Rough figures, taken from calculations and perturbed at random

When substitutional titanium on the hafnium sublattice in m-HfO2 is calculated with approximate HSE06, the transition level above valence band (-1/-2) is 5.84 eV.